Pt9V2Ti (space group P4/mmm, #123) | ML-r2SCAN meta-GGA | least unscreened plasma energy over polarisations: 3.0 eV
B2 KF | ML-r²SCAN+rVV10 and r²SCAN | electron polaron mass: 1.4 m_e
Mn2Cs3Cl7 (space group I4/mmm, #139) | ML-r²SCAN+U+rVV10 | largest spin moment within a sphere: 4.5 μB
GaTi8C4 (space group I4/m, #87), (310) facet | ML-r2SCAN meta-GGA | tensile surface stress averaged over directions: 1.6 N/m
Sc3Pt2Mg4 (space group C2/m, #12) | ML-r2SCAN meta-GGA | formation energy with spin-orbit coupling: -0.6 eV/atom
cubic Co2MnSi(111) deposited on orthorhombic nickel monosilicide (111) | ML-r²SCAN+rVV10 | contact potential: -0.6 eV
TaNi3 on Si(001), with segregated W | ML-r²SCAN with HSE06 band edges (remark: this method failed a lab check) | hole barrier: 0.6 eV
Ba2MgUO6 (space group P21/c) | ML-r²SCAN shifted to the HSE06 gap | direct absorption at 589 nm: 0 per μm
tysonite LaF3 (space group P-3c1, #165) | ML-r2SCAN meta-GGA | electron density of states mass: 36 m_e
Ga2InLa2 (space group P4/mbm, #127) | ML-r2SCAN meta-GGA | elastic constant (C33): 92 GPa
clinopyroxene MgCaGe2O6, substitutional Fe impurity at the Mg site, in the growth environment that most promotes this defect | ML-r²SCAN with HSE06 band edges (remark: further charges may be stable) | formation energy with Fermi level at valence band top (charge +2): -3.7 eV
CuS4 (space group Amm2) | ML-r²SCAN+rVV10 | permittivity at 633 nm (ε1): 4